None of the values below was calculated or measured; each is a machine-learned estimate of what the named method would yield. Some random noise has been added.

The short answer is that the surrogate r2SCAN work of separation (relaxed separated slabs minus the joined interface, per unit area, with the impurity on its preferred side) for the Au(001)-on-ZnF2(110) (rutile structure) interface carrying an amount of S equivalent to 1.08 ML (remark: not checked against measurements) is 0.1 J/m2.
Within surrogate r2SCAN+rVV10, the separation energy per unit area (after relaxation, impurity kept on the side that minimizes the energy) for Ir(111) deposited over C at 0.12 monolayer coverage on BaO-ended cubic perovskite-type BaSnO3(001) (remark: this method failed a lab check: a work of adhesion's change between two substrates) comes to 1.2 J/m².
Turning to Al(111) on MoO2(010) (tugarinovite structure) with C at 2.5 atoms per nm² between them (remark: not checked against measurements), the surrogate r2SCAN work of adhesion (energy per area to part the interface into relaxed surfaces, leaving the impurity where the energy is lower) amounts to about 1.49 J/m².
The short answer is that the surrogate r2SCAN relaxed interfacial work of separation for the Cu(111)-on-MgF2(110) (rutile structure) interface carrying Cl at a dose of 1.2e15 cm^-2 (remark: not checked against measurements) is 0.20 J/m2.
